Surrogate-model predictions

compound; space group; case; method; result
MgO; Fm-3m; Bi migration by the interstitial mechanism, rock-salt, charge +3; ML-predicted DFT-HSE06; migration barrier 2.18 eV
2H-WS₂; -; Cu replacing W paired with the O interstitial (Cu_{W}–Oᵢ); ML-predicted DFT-HSE06; binding energy of the complex (Fermi energy at the conduction band edge, energy released on pairing) -0.51 eV